Properties predicted by machine learning for possibly hypothetical materials (not simulated directly):

1. PdCaSO₆ [P3̄1c, No. 163]: ML-DFT-r2SCAN static dielectric constant 10.4
2. Gd₃WO₉B [P6₃, No. 173]: ML-r2SCAN and HSE06 static dielectric constant 15.5
3. calcium metaantimonate [Pnma, No. 62]: ML-r2SCAN and HSE06 static dielectric constant 11.2
4. VY₃Zn₂O₈ [P1, No. 1]: ML-r2SCAN+U and HSE06 static dielectric constant 14.8